Estimated by a model fitted to DFT

estimated r²SCAN+rVV10 run on cubic Rb₂PtCl₆(110) with a cubic SiGe(110) overlayer finished: work of separation = 0.75 J/m^2
estimated r²SCAN+rVV10 run on tetragonal Mo₂B(101) with a hexagonal Ru₇B₃(0001) overlayer finished: work of separation = 5.35 J/m^2
estimated r²SCAN+rVV10 run on fcc Ag(111) with a cubic Ti₂C(111) overlayer finished: work of separation = 3.29 J/m^2
estimated r²SCAN+rVV10 run on tetragonal Pb₂ZrTiO₆(100) [perovskite (110)] with a cubic RbGeI₃(110) overlayer finished: work of separation = 0.91 J/m^2
estimated r²SCAN+rVV10 run on bcc Cr(110) with a hexagonal Tc(101̄0) overlayer finished: work of separation = 4.8 J/m^2
estimated r²SCAN+rVV10 run on PbFCl-type NdOCl(001) with a cubic YB₆(110) overlayer (remark: this method failed a lab check: work of separation) finished: work of separation = 0.65 J/m^2
estimated r²SCAN+rVV10 run on Pm-3m LaCd(111) on P63/mmc Nb2GaC(0001) finished: work of separation = 2.87 J/m^2
estimated r²SCAN+rVV10 run on tetragonal Ca₄As₂O(001) with a body-centered tetragonal In(001) overlayer (remark: this method failed a lab check: work of separation) finished: work of separation = 0.82 J/m^2
estimated r²SCAN+rVV10 run on trigonal Ta₂C(101̄0) with a β-Ta₂N(101̄0) overlayer finished: work of separation = 5.01 J/m^2
estimated r²SCAN+rVV10 run on rhombohedral CdCN₂(112̄0) with a hexagonal PtSn(101̄0) overlayer (remark: this method failed a lab check: work of separation) finished: work of separation = 0.94 J/m^2
estimated r²SCAN+rVV10 run on cubic HfW₂(100) with a rock-salt HoS(100) overlayer finished: work of separation = 2.74 J/m^2
estimated r²SCAN+rVV10 run on Fm-3m Rh2P(110) on Pm-3m ZrRu(111) finished: work of separation = 3.98 J/m^2
estimated r²SCAN+rVV10 run on hexagonal GaN(0001)A with a rhombohedral MgPSe₃(0001) overlayer finished: work of separation = 1.07 J/m^2
estimated r²SCAN+rVV10 run on L12 NbRh₃(100) with a cubic NbO(100) overlayer finished: work of separation = 4.83 J/m^2
estimated r²SCAN+rVV10 run on rhombohedral Ga₂O₃(0001) with a cubic SrMg(111) overlayer (remark: this method failed a lab check: work of separation) finished: work of separation = 2.38 J/m^2
estimated r²SCAN+rVV10 run on P6/mmm ThNi2(10-11) on P63/mmc Lu(10-11) finished: work of separation = 2.9 J/m^2
estimated r²SCAN+rVV10 run on rhombohedral RbLuSe₂(0001) with a hexagonal Ru(0001) overlayer (remark: this method failed a lab check: work of separation) finished: work of separation = 0.45 J/m^2
estimated r²SCAN+rVV10 run on orthorhombic InVO₄(011) with a rocksaline MgMoN₂(101̄0) overlayer finished: work of separation = 1.59 J/m^2
estimated r²SCAN+rVV10 run on tetragonal MoO₂(001) with a tetragonal MnGa(001) overlayer finished: work of separation = 2.74 J/m^2
estimated r²SCAN+rVV10 run on orthorhombic Ba₂ZnAs₂(010) with an orthorhombic CrB(111) overlayer (remark: this method failed a lab check: work of separation) finished: work of separation = 1.08 J/m^2
estimated r²SCAN+rVV10 run on trigonal CaCd₂As₂(0001) with a L21 Co₂FeAl(111) overlayer (remark: this method failed a lab check: work of separation) finished: work of separation = 1.73 J/m^2
estimated r²SCAN+rVV10 run on tetragonal Nb₂₁S₈(110) with a hexagonal Tm(101̄0) overlayer finished: work of separation = 3.19 J/m^2
estimated r²SCAN+rVV10 run on P63/mmc CuS(0001) on Fm-3m TaC(100) finished: work of separation = 1.71 J/m^2
estimated r²SCAN+rVV10 run on rock-salt NaI(110) with a cubic Cu₃NbS₄(110) overlayer finished: work of separation = 0.51 J/m^2